ML-DFT-PBEsol predicts that ZrMn2Ge2 (I4/mmm) has a resistivity at 300 K of 47 μΩ cm. ML-DFT-r2SCAN predicts that rhombohedral CaYNi2B5 (R-3m, #166) has a shear modulus of 112 GPa. ML-r2SCAN+rVV10 with HSE06 band edges predicts that trigonal silica(01-11) on top of cubic lanthanum aluminate (100), fit 3 has a valence offset (film less substrate) of -1.35 eV. ML-r2SCAN+rVV10 gives tetragonal AlGaAs2(100) [zincblende (110)] deposited on orthorhombic Y3Ge5(001) (remark: this method failed a lab check) a work of separation of 1.26 J/m². ML-r2SCAN+rVV10 gives the gallium(010)/alumina(100) (β-gallia type) interface (remark: this method failed a lab check) a work of separation of 0.29 J/m². ML-r2SCAN, without spin-orbit coupling, over all directions gives orthorhombic HfRu2Se6 (Pmn21, #31) a mean electron effective mass of 1.27 electron masses. ML-DFT-r2SCAN gives Sr2Mg5B4SbPt10 (Fddd) a plasma frequency of 2.86 eV. ML-DFT-r2SCAN gives hexagonal Dy3ZnAlS7 (P63, #173) a static dielectric constant of 15.5. ML-HSE06+SOC predicts that the interface of InGaAs (In content 31.25%) with GaAsSb (Sb content 68.75%), coherently strained to (001)-oriented InAs (remark: this method failed a lab check) has an electron barrier from the first layer into the second of 0.48 eV. ML-r2SCAN+rVV10 predicts that the Pd2PTe2 bilayer (remark: this method failed a lab check) has a work of separation of 0.434 J/m². ML-r2SCAN+rVV10 gives the platinum(001)/anti-CdI2-type tantalum hemicarbide (01−12) interface (remark: this method failed a lab check) a work of separation of 5.14 J/m². ML-DFT-r2SCAN predicts that hexagonal Ba2Mg12Pt7 (20-21) (P-6, #174) has a work function of 3.31 eV. ML-r2SCAN+rVV10 with HSE06 band edges gives Al(111) on KCl(110) (rock salt structure) an electron barrier of 2.36 eV. ML-r2SCAN+rVV10 predicts that orthorhombic K6Na5Be2In3P8 (130) (Ibam, #72) has an ionization potential of 2.71 eV. ML-r2SCAN+D3 predicts that a-Te0.46As0.33Sb0.14Si0.07 (remark: a learned potential made the glass) has an estimated gap without tail states of 1.09 eV. ML-r2SCAN+rVV10 with HSE06 band edges gives titanium dioxide (112) (I41/amd) on top of cubic lanthanum nitride (100) a valence offset (film less substrate) of -3.19 eV.